# Estimates from a network trained on simulations for possibly hypothetical materials (not first-principles results)

With ML-GGA-PBEsol, we obtain for the Sc3Zr6C8(103) surface (space group I4/mmm) a work function of 3.6 eV.